Estimates, from a fitted model

# ML-estimated formation enthalpy [eV/atom]; ML-estimated Debye temperature [K]; ML-estimated volume per atom V₀ [Å³]; ML-estimated Young's modulus [gigapascals]; ML-estimated bulk modulus [GPa]
Fe1.2Co7.8S8 | -0.51, 431, 14.45, 157, 110
PbTa3 | 0.02, 185, 18.71, 128, 160
La0.6Ce0.4H2.9 | -0.64, 373, 11.43, 99, 62
Dy0.17Ho0.83 | -0.08, 184, 31.0, 64, 40
CdCl5Na2Rb | -1.9, 194, 26.9, 23.7, 19
S3Tl2 | -0.24, 142, 25.8, 26.1, 24
B2Ir3 (P-3m1) | -0.19, 306, 11.44, 258, 310
Te3Si2S | -0.31, 146, 31.2, 22.2, 15
Ga3Hf4 | -0.51, 292, 18.98, 199, 130
B2Te3 | 0.06, 188, 25.2, 37.6, 23
BrCl2Cs | -1.3, 114, 34.7, 11.3, 9
Fe3Nb | -0.07, 405, 12.82, 215, 180
MoNd3O14Ta3 | -3.3, 409, 12.97, 174, 160
Mg3O10Te3 | -2.0, 412, 12.64, 125, 80
Ni2AuAl | -0.40, 352, 12.95, 193, 180
NSe (P21/c) | 0.61, 171, 19.55, 19.9, 13
CO4W (I41/a) | -1.7, 303, 12.79, 66, 44
Br2O6Sr | -0.8, 257, 16.37, 41.7, 32
RePbFO4 (Pmn21) | -1.8, 187, 15.16, 36.6, 28
Cd0.92Sr0.08Si2O5 (P-1) | -2.7, 514, 11.40, 146, 120
O7SeV2 | -1.9, 368, 12.83, 76, 48
NbAl1.31Cu0.69 | -0.43, 469, 15.17, 237, 160
Al2CuZn | -0.17, 412, 14.98, 133, 100
Cs6K9Sb5 | -0.55, 144, 41.3, 17.5, 15